Approximate values: calculated results with some random noise added.

Note that the approximate r2SCAN+rVV10 with HSE06 band edges p-SBH for the single-layer InSe/TaSe2 interface (remark: this method failed a lab check: a barrier's change between two contacts, against spectra) is about 0.85 eV.
Entry for a titanium-on-silicon substitution neighboring a chlorine-on-carbon substitution in 4H-carborundum: approximate r2SCAN trap level Et − Ev (+/2+) = about 2.06 eV.
The predicted metastable trap level Et − Ev (3-/2-) for a silicon-on-boron substitution neighboring a boron-on-nitrogen antisite defect in h-boron nitride (remark: B_N–Si_B(-3) may not be converged), using approximate r2SCAN, is 6.0 eV.
Question: For a silicon-on-hafnium antisite defect neighboring a boron-on-silicon substitution in hafnon (hafnium(IV) silicate), what is the trap level Et − Ev (2-/-) in approximate r2SCAN? Answer: 4.79 eV.
